Working with P₀.₄Ge₀.₆? Remember its ML-estimated modulus of rigidity is 38 gigapascals. Working with lutetium tin nitride (Lu₂SnN)? Remember its ML-estimated modulus of rigidity is 80 gigapascals. Working with Ca3Ge2? Remember its ML-estimated modulus of rigidity is 29 gigapascals. Working with the Tb-Tm compound Tb₀.₉Tm₀.₁? Remember its ML-estimated modulus of rigidity is 26 gigapascals.